formula & space group & theory & plasmonic quality factor −ε_1/ε_2 at 633 nm \\
\hline
orthorhombic SrMgAg & Pnma, orthorhombic & ML-r2SCAN & 1.2 \\
monoclinic Ce5AcN6 & C2/m, monoclinic & ML-r2SCAN & 0.0 \\
monoclinic Ca2InSn & P21/m, monoclinic & ML-r2SCAN & 0.0 \\
tetragonal Sr4LaZn2Ni7As10 & I4/mmm, tetragonal & ML-r2SCAN & 0.1 \\
monoclinic Y4Mg3Ga2 & C2/m, monoclinic & ML-r2SCAN & 0.2 \\
rhombohedral BaPd6Al12 & R-3m, rhombohedral & ML-r2SCAN & 0.1 \\
rhombohedral LaMg2Au4Zn & R-3m, rhombohedral & ML-r2SCAN & 0.5 \\
orthorhombic LaScS & Pmmn, orthorhombic & ML-r2SCAN & 0.3 \\